Surrogate-model predictions

Compound & Symmetry & Case & Method & Remark & Result \\
\hline
cubic calcium fluoride (CaF$_{2}$) & Fm-3m & defect pair of a native fluorine interstitial and an arsenic dopant on a fluorine site & estimated HSE06 hybrid DFT & - & binding energy (positive if they attract) (As_F(+2) + F_i(-1) → As_F–F_i(+1)) 2.97 eV \\
aluminum nitride (AlN) & - & migration of the hafnium interstitial, net charge +4 & ML-r2SCAN meta-GGA & - & migration barrier 2 eV \\
zinc-blende InP & F-43m & interstitial Fe next to interstitial H & ML-HSE06 hybrid DFT & - & binding energy (positive if they attract) (between neutral defects) 0.7 eV \\
gallium antimonide (GaSb) & - & vacancy-mediated sodium diffusion on the gallium sublattice, singly negative & ML-estimated r2SCAN meta-GGA & - & migration barrier 1.88 eV \\
monoclinic indium gallium zinc oxide (InGaZnO$_{4}$) & P2/m & defect pair of interstitial chromium and a tungsten dopant on an indium site, ordered alloy & estimated HSE06 hybrid DFT & shallow levels aren't counted & transition level above valence band (+5/+3) 1.31 eV \\
ferroelectric orthorhombic HfO$_{2}$ & - & defect pair of interstitial fluorine and a phosphorus dopant on a hafnium site & estimated HSE06 hybrid DFT & shallow levels aren't counted & transition level above valence band (-4/-6) 6.01 eV \\
α-quartz GeO$_{2}$ & - & defect pair of a tin dopant on a germanium site and a sodium dopant on a germanium site & ML-predicted HSE06 hybrid DFT & shallow levels aren't counted & transition level above valence band (0/-1) 1.72 eV \\
gallium nitride (GaN) & - & defect pair of interstitial fluorine and a lanthanum dopant on a gallium site & ML-estimated HSE06 hybrid DFT & - & binding energy (positive if they attract) (La_Ga(+1) + F_i(+1) → La_Ga–F_i(+2)) 0.5 eV \\
gallium arsenide (GaAs) & - & defect pair of interstitial potassium and a selenium dopant on an arsenic site & estimated HSE06 hybrid DFT & - & binding energy (positive if they attract) (Se_As(+1) + K_i(+1) + 2 e⁻ → Se_As–K_i(0)) -0.07 eV \\
bixbyite Y$_{2}$O$_{3}$ & - & migration of the palladium interstitial, net charge +4 & ML-predicted r2SCAN meta-GGA & - & migration barrier 1.91 eV \\
β-Si3N4 & P63/m & K on Si's site next to Li on Si's site & surrogate HSE06 hybrid DFT & - & binding energy (positive if they attract) (K_Si(+1) + Li_Si(0) → K_Si–Li_Si(+1)) 3.12 eV \\
Ge & - & vacancy-mediated gold diffusion on the germanium sublattice, singly negative & ML-HSE06 hybrid DFT & - & migration barrier 1.14 eV \\